# Output of a DFT surrogate for possibly hypothetical materials (not simulated directly)

ML-r2SCAN gives TlScMo2O8 (#164) an electronic dipole polarizability of 23 Å³ per formula unit. ML-r2SCAN and r2SCAN+rVV10 gives C4H4F3LiO6S (P21/c) an electronic dipole polarizability of 14 Å³ per formula unit. ML-HSE06 gives TmOF (#166) an electronic dipole polarizability of 3.7 Å³ per formula unit. ML-HSE06 gives Y3Al5O12 (#217) an electronic dipole polarizability of 24 Å³ per formula unit.